Rough figures, taken from calculations and perturbed at random.

Modelling substitutional P on Si site 1 (2 Ge and 2 Si neighbors) in layer 3 of the a-Ti$_{0.50}$(Si,Ge)0.50/Si$_{0.5}$Ge$_{0.5}$ interface (sample 12) with approximate HSE06 with spin–orbit coupling, one finds that the segregation energy from the bulk is -0.96 eV.
Approximate DFT-r2SCAN free energy of segregation to grain boundaries for W dissolved in Co at 800 K: about -0.08 eV.
What does approximate DFT-HSE06 give for the migration barrier (along [0 1 0]) of Ge hopping between interstitial positions in θ-alumina (C2/m, charge state 0)? about 0.4 eV.
With approximate r2SCAN+rVV10 with HSE06 band edges, the hole barrier for GeSe(100) contacted by La$_{10}$Si$_8$O$_3$(10$\bar{1}$0) (remark: this method failed a lab check: a barrier's change between two metals on one substrate) is about 0.75 eV.
Approximate DFT-r2SCAN migration barrier (along [0 0 1]) for Pd hopping between interstitial positions in zircon-type ZrSiO$_4$ (I4$_1$/amd, charge state +2): 0.67 eV.
The value we adopt for the approximate r2SCAN+rVV10 with HSE06 band edges electron barrier from the lower sheet into the upper of a vertical PtSe$_2$/SnSe$_2$ heterostructure of monolayers is 0.80 eV.
The approximate PBE0 transition level above valence band (+2/+1) for the Sr$_{\mathrm{Hf}}$–Y$_{\mathrm{Hf}}$ center in ferroelectric orthorhombic hafnium oxide (remark: the host may rearrange around Sr_Hf–Y_Hf(+2); the host may rearrange around Sr_Hf–Y_Hf(+1)) is about 1.15 eV.
The table lists the approximate DFT-r2SCAN migration barrier (along [1 0 0]) for Ag hopping between interstitial positions in ordered ferroelectric HZO (Pc, charge state +2, unpaired electrons: 1) as about 1.74 eV.
With approximate DFT-HSE06, the energy relative to the main interface site (as an interstitial, in the interior of Ge) for H_i at the Ge/Si(111) heterointerface (at a coverage of 1.95 × 10¹⁴ atoms cm⁻²) is 0.04 eV.
For Ga on Al's site next to Ge on Al's site in α-Al2O3 (R-3c) (remark: some electrons of Ga_Al–Ge_Al(-3) may be the host's own), we find the approximate DFT-r2SCAN transition level above valence band (-1/-3) to be 7.21 eV.
The short answer is that the approximate HSE06 with spin–orbit coupling electron barrier from the first layer into the second for the InAs/In$_{0.8125}$Al$_{0.1875}$As$_{0.6875}$P$_{0.3125}$ heterojunction grown on InAs(001) is 0.7 eV.
This section concerns the N$_{\mathrm{O}}$–N$_{\mathrm{O}}$ center in IGZO (InGaZnO$_4$) (P2/m, long-range-ordered alloy), whose transition level above valence band (+2/+1) in approximate PBE0 is 2.88 eV.
Turning to the Si$_{0.8125}$Ge$_{0.09375}$Sn$_{0.09375}$/Ge heterojunction grown on Ge(001), the approximate HSE06 with spin–orbit coupling electron barrier from the first layer into the second amounts to about 0.38 eV.
In this work, the transition level above valence band (0/-2) for the B$_{\mathrm{Ge}}$–F$_{\mathrm{i}}$ center in germanium-I at the approximate DFT-HSE06 level is 0.51 eV.
At the approximate DFT-r2SCAN level, the upper bound on the migration barrier (in all three dimensions) for diffusion of Ti-site Sn via Ti vacancies in C54 titanium disilicide (Fddd) is about 4.3 eV.
For a vertical HfSSe/WTeSe heterostructure of monolayers, we find the approximate r2SCAN+rVV10 with HSE06 band edges electron barrier from the lower sheet into the upper to be about -0.8 eV.
As for arsenic replacing germanium at site 3 (surrounded by 2 Ti and 3 Ge) in atomic plane 1 of sample 1 of an amorphous Ti$_{0.50}$Ge$_{0.50}$ contact on germanium, the shift of the electron barrier with approximate r2SCAN (VASP, unrelaxed) comes out at -0.22 eV.
The approximate DFT-HSE06 metastable transition level below conduction band (-3/-4) for the point defect Va$_{\mathrm{Hf}}$ in hafnium oxide (HfO$_2$) (Pca2$_1$) (remark: v_Hf(-4) may not be converged; v_Hf can rearrange into a lower defect) is about 4.52 eV.
